These calculated values have been blurred a little, so none is exact

crystal; case; functional; transition level above valence band (0/-2) [eV]
baddeleyite-type hafnium oxide; nearest-neighbor Lu_Hf–Sc_Hf pair; approximate hybrid DFT (HSE06); 0.84